Learned estimates of DFT results for materials that may not exist.

When orthorhombic Cs1 F5 K2 Mg1 (Immm) is calculated with ML-r²SCAN with spin–orbit coupling, the spin splitting Δ$_{CB}$ is 0.0 meV.
When tetragonal Ca1 Pt4 Sn2 (P4$_2$/mnm) is calculated with ML-r²SCAN, the R(450 nm) is 51.9 %.